Output of a DFT surrogate for known or invented materials (not first-principles results)

ML-r²SCAN run on CaMoO4 [P2/c], (001) surface, from the bulk band edges finished: ionization energy = 7.86 eV
ML-r²SCAN run on monoclinic Ba2SmNbO6 [P2_1/c] finished: mean electron mass = 0.76 m_e
ML-r2SCAN+rVV10 with HSE06 band edges run on tetragonal ordered Mg0.5Hg0.5Te [P-4m2], Hg-site La (remark: further charges may be stable) finished: transition level above valence band (+1/0) = 1.41 eV
ML-r2SCAN with HSE06's shift run on amorphous S61P27Al12 oxide (remark: a learned potential made the glass; this method failed a lab check) finished: predicted Tauc gap = 6.91 eV